These calculated values have been blurred a little, so none is exact.

Going by approximate DFT-r2SCAN, the upper bound on the migration barrier (in all three dimensions) for interstitial gold diffusion in GeO₂ (P3₁21, no. 152, α-quartz, +1 charge state) should be about 1.27 eV.
The electron barrier from the first layer into the second obtained with approximate HSE06 + spin-orbit coupling for the Cd₀.₄₃₇₅Mg₀.₅₆₂₅S₀.₄₃₇₅Te₀.₅₆₂₅/Hg₀.₂₅Zn₀.₇₅Se₀.₁₈₇₅Te₀.₈₁₂₅ heterojunction, (001) orientation, at the in-plane lattice constant of ZnTe is -0.06 eV.
The approximate DFT-r2SCAN activation energy of diffusion for Sn migration by the vacancy mechanism in Co (P63/mmc, hcp, on Co's site, paired with a vacancy of Co) is 2.86 eV.
The approximate DFT-r2SCAN functional places the segregation energy per defect for Ru (101̄1) GB with C_i (site 1) + O_i (site 2) at -1.3 eV.
Next is the SrSn₂As₂(0001) (R3̄m)/MgF₂(100) (P4₂/mnm) interface (remark: this method failed a lab check: work of separation), where approximate r2SCAN+rVV10 puts the work of separation at 0.61 J/m².
Our approximate DFT-r2SCAN estimate of the transition level above valence band (+1/0) for S on O's site next to Sn on Si's site in α-quartz SiO2 (P3221) is 0.26 eV.
Turning to substitutional Se_Si on the film side of the a-Ti₀.₅₀(Si,Ge)0.50/Si₀.₅Ge₀.₅ interface (wide sample 9, site 20, coordination: 6 Ti + 1 Si), the approximate r2SCAN (VASP, relaxed) segregation energy from the bulk amounts to about -2.0 eV.
Applied to C2/m BiS2(10-1) on Pnma SrHfO3(010), approximate r2SCAN+rVV10 with HSE06 band edges gives the valence offset (film less substrate) as 1.66 eV.
Result for P3121 IrGe4(0001) on Fd-3m ZnRh2O4(111) (remark: this method failed a lab check: a barrier's change between two metals on one substrate), approximate r2SCAN+rVV10 with HSE06 band edges level, electron barrier: about 2.0 eV.
Using approximate r2SCAN+rVV10 with HSE06 band edges, we find that the conduction offset (film less substrate) for Bi₂Te₃(0001) (R3̄m)/GaN(110) (F4̄3m) is about -1.83 eV.
